Surrogate-model predictions

At the ML-HSE06 level, the Mg_Zn-O_In complex in crystalline InGaZnO4, with Ga and Zn ordered in rows (remark: shallow levels aren't counted) shows a thermodynamic charge transition level (0/-1) from the valence band of 2.25 eV.

At the estimated HSE06 level, a complex of the Mg_Al substitutional defect and a single Ca atom replacing Al at nearest-neighbour separation in theta-Al2O3 in C2/m (remark: shallow levels aren't counted) shows a CBM-referenced depth of ε(+1/0) of 6.18 eV.